These calculated values have been blurred a little, so none is exact

Calculations on a complex of boron on the carbon site and boron in place of one carbon atom in 4H-SiC (space group P63mc) with approximate HSE06 yield a pair binding energy (B_C(-1) + B_C(0) → B_C–B_C(-1)) of 1.01 eV.

With approximate HSE06, we obtain for aluminum substituting for hafnium next to sulfur on the oxygen site in monoclinic HfO2 (space group P21/c) (remark: a level of Al_Hf–S_O may be missing) a binding energy (positive if they attract) (between neutral defects) of 2.44 eV.